MnAl7Nb8O31F (space group Cm), H interstitial defect by ML-r2SCAN with HSE06 band edges (remark: further charges may be stable) -> (+/0) defect level above the top of the valence band 2.46 eV
SiO(SeO3) (space group Pnma), O-on-Se antisite, optimal growth conditions for forming the defect by ML-r2SCAN with HSE06 band edges (remark: further charges may be stable) -> midgap formation energy 4.73 eV
Nb3Be/a-ZrO2 by ML-DFT (r2SCAN) (remark: a learned potential made the glass; this method failed a lab check) -> eWF 3.92 eV
La2AsNF (space group I-4m2) by ML-DFT (r2SCAN) -> B_0 71 GPa
AlMn15O32 (space group P-4m2) by ML-r2SCAN+U -> formation energy from the elements -1.87 eV atom⁻¹
Fddd TiSi2(111) on R-3m Bi(0001) by ML-r2SCAN+rVV10 (remark: this method failed a lab check) -> ideal work of separation (W_sep) 0.66 J m⁻²
Ba2LuO3(O2) (space group Cm), Br substitutional on O by ML-r2SCAN with HSE06 band edges (remark: further charges may be stable) -> (+/0) defect level above the top of the valence band 1.26 eV
PtP2(100) [Pa-3]/Sb2Te2Se(0001) [R-3m] heterostructure by ML-r2SCAN+rVV10 with HSE06 band edges -> band offset VBM(PtP2) − VBM(Sb2Te2Se) -0.52 eV